Q: What does ML-r2SCAN give for tetragonal intermetallic La4ScAg (P4/mmm)?
A: The transverse speed of sound is 1.79 km/s.

Q: What does ML-r2SCAN give for triclinic intermetallic HfTa2W4 (P1)?
A: The E_coh per atom is 7.76 eV atom⁻¹.